{"formula": "tantalum containing dissolved magnesium at 800 kelvin", "xc": "ML-r2SCAN", "ΔG_seg (bulk → GB) [eV]": -0.63}
{"formula": "BaMgB12", "sg": "Fm-3m", "case": "B–Mg exchange defect, charge: 0", "xc": "ML-r2SCAN", "E_f (close antisite pair) [eV]": 7.72}
{"formula": "K2Li2HfTe4", "sg": "C222", "xc": "ML-HSE06", "predicted E_gap [eV]": 2.46}
{"formula": "SrCdB2O5", "sg": "C2/c", "xc": "ML-r2SCAN", "shear modulus G [GPa]": 33.8}